Properties predicted by machine learning for known or invented materials:

compound & symmetry & theory & result \\
\hline
monoclinic AuGeMg$_3$ & C2/m & ML-r2SCAN meta-GGA & optical reflectivity R at 650 nm 55.1 % \\
Sr2PdZn3Ge4 & P-4m2 & ML-r2SCAN meta-GGA & ε$_2$^inter(3 eV) 14.2 \\
orthorhombic Fe$_7$Ga$_3$Ta$_4$W$_3$ & Pmmm & ML-r2SCAN meta-GGA & optical reflectivity R at 650 nm 56.0 % \\
Li2UTiN4 & P2/m & ML-r2SCAN shifted to the HSE06 gap & long-wavelength birefringence 0.55 \\
tetragonal AuPd$_4$Pt$_5$ & P4/mmm & ML-r2SCAN meta-GGA & Fermi-level DOS including spin-orbit effects 1.50 per eV per atom \\
Al0.0625Ga0.9375As/Al0.5625Ga0.4375As on GaAs(001) & - & ML-HSE06 + SOC & estimated bandgap of Al$_{0.5625}$Ga$_{0.4375}$As 1.96 eV \\
trigonal Co$_4$H$_3$O$_8$ & P3m1 & ML-r2SCAN+U & min(E$_{non}$-FM) − E$_{FM}$ -4 meV per magnetic atom \\
C12H12N4O4Ni & P-1 & ML-r2SCAN + SOC & SOC-induced valence-band spin splitting 0.00 meV \\